Approximate values: calculated results with some random noise added.

When a vacancy–Te defect pair (V_Ga–Te_Sb) in zinc-blende GaSb is treated with approximate DFT-HSE06, the E_b (Fermi energy at the conduction band edge, positive = bound) is 1.2 eV.
For a vacancy–Hf defect pair (V_Al–Hf_Al) in theta-Al₂O₃, the E_b (Hf_Al⁺ + V_Al⁻ ⇌ (Hf_Al–V_Al)⁰, positive = bound) expected from approximate DFT-r2SCAN is 0.3 eV.
Estimated E_b (Sc_Hf⁰ + Ta_Hf⁺ ⇌ (Sc_Hf–Ta_Hf)⁺, positive = bound) for Sc on Hf's site next to Ta on Hf's site in HfO2 (Pca21) (approximate DFT-r2SCAN): 0.37 eV.
For a vacancy–Mg defect pair (V_O–Mg_Ti) in tetragonal SrTiO₃ (I4/mcm) (remark: sensitive to the host's soft mode; the perfect host can distort, which the reference lacks; the host may rearrange around Mg_Ti–v_O(+2); the host may rearrange around Mg_Ti(0)), the E_b (Mg_Ti⁰ + V_O²⁺ ⇌ (Mg_Ti–V_O)²⁺, positive = bound) at the approximate DFT-r2SCAN level of theory is about 0.60 eV.
With exchange and correlation described by approximate DFT-HSE06, the E_b (Fermi energy at the conduction band edge, positive = bound) for a F–F defect pair (F_O–F_O) in monoclinic ZrO₂ is 0.0 eV.
Note that the approximate DFT-HSE06 E_b (V_O⁰ + V_Sc³⁻ ⇌ (V_O–V_Sc)³⁻, positive = bound) for a vacancy of O next to a vacancy of Sc in cubic Sc2O3 (Ia-3) is about 0.08 eV.
What does approximate DFT-r2SCAN give for the E_b (Be_C²⁻ + Si_C⁰ ⇌ (Be_C–Si_C)²⁻, positive = bound) of a Si–Be defect pair (Si_C–Be_C) in C (Fd3̄m)? -1.9 eV.
The value we adopt for the approximate PBE0 E_b (N_O⁻ + V_O⁺ ⇌ (N_O–V_O)⁰, positive = bound) of N on O's site next to a vacancy of O in HfO2 (Pca21) (remark: a level of N_O–v_O may be missing) is 0.49 eV.
In this work, the E_b (As_Ga⁰ + C_As⁻ ⇌ (As_Ga–C_As)⁻, positive = bound) for a C–As defect pair (C_As–As_Ga) in cubic GaAs at the approximate DFT-r2SCAN level is 0.00 eV.
The E_b (Sc_Hf⁻ + Hᵢ⁺ ⇌ (Sc_Hf–Hᵢ)⁰, positive = bound) for a H–Sc defect pair (Hᵢ–Sc_Hf) in ordered Hf₀.₅Zr₀.₅O₂ (Pc, compositionally ordered alloy), according to approximate DFT-HSE06, is 0.26 eV.
Estimated E_b (Fermi level at the host's own trapped hole's level, positive = bound) for Nb on Hf's site next to S on O's site in monoclinic HfO2 (P21/c) (remark: Nb_Hf–S_O(+7) may not be converged; S_O(+8) may not be converged; a level of Nb_Hf–S_O may be missing) (approximate DFT-HSE06): -1.98 eV.
The approximate PBE0 prediction for the E_b (Si_La⁺ + Hᵢ⁺ ⇌ (Si_La–Hᵢ)²⁺, positive = bound) of a H–Si defect pair (Hᵢ–Si_La) in hexagonal La₂O₃ is 0.8 eV.
Going by approximate DFT-r2SCAN, the E_b (S_O⁴⁺ + Ti_Ga⁺ ⇌ (S_O–Ti_Ga)⁵⁺, positive = bound) for a Ti–S defect pair (Ti_Ga–S_O) in β-Ga₂O₃ (C2/m) (remark: S_O–Ti_Ga(+5) may not be converged; S_O(+4) may not be converged; the host may rearrange around S_O(+4)) should be -1.2 eV.
